# Surrogate-model predictions (not first-principles results)

According to ML-r²SCAN+rVV10, molybdenum(110) bonded to yttrium phosphate (100) (zircon type) (remark: this method failed a lab check) has a work of separation of 1.0 J/m².